## Al₀.₇₃Ba₀.₁₄Y₀.₁₃O₁.₄₃ glass
ML-r2SCAN results
remark: a learned potential made the glass
dielectric constant κ (static): 10.4

## zirconium lanthanum aluminum oxynitride glass (La/(Zr+La+Al) = 0.27, Al/(Zr+La+Al) = 0.25, N/(N+O) = 0.41)
ML-r2SCAN results
remark: a learned potential made the glass
dielectric constant κ (static): 23.2

## P₀.₄₅H₀.₃₅N₀.₂ glass (2.651 g/cm3)
ML-r2SCAN results
remark: a learned potential made the glass
dielectric constant κ (static): 11.2

## Zr₀.₇Sc₀.₃O₁.₈₅ glass
ML-r2SCAN results
remark: a learned potential made the glass
dielectric constant κ (static): 23.3